| formula | space group | theory | estimated energy gap [eV] |
|---|---|---|---|
| C12H38SrN16O12 | P-1, No. 2 | ML-HSE06 hybrid DFT | 5.65 |
| Mn3Se2Te4 | P3m1, No. 156 | ML-HSE06 hybrid DFT | 0.00 |
| CuCdGaS3 | I-42d, No. 122 | ML-HSE06 hybrid DFT | 1.78 |
| KTl2CeBr6 | P2_1/c, No. 14 | ML-HSE06 hybrid DFT | 4.26 |
| HgCl2 | P4_2/mnm, No. 136 | ML-HSE06 hybrid DFT | 2.88 |
| Cs2Li2GeS4 | P-1, No. 2 | ML-evGW0 | 5.15 |
| InVO3 | R-3, No. 148 | ML-HSEsol | 2.61 |
| Sn6SiS5 | C2/m, No. 12 | ML-HSE06 hybrid DFT | 0.00 |
| SrLaLiTeSe2 | Cmcm | ML-HSE06 hybrid DFT | 2.11 |
| AgAu3O5 | P2_12_12, No. 18 | ML-HSE06 hybrid DFT | 1.72 |
| BaP10 | Cmc2_1, No. 36 | ML-HSE06 hybrid DFT | 1.88 |
| Hf2Cu2GaGe | P3m1 | ML-HSE06 hybrid DFT | 0.00 |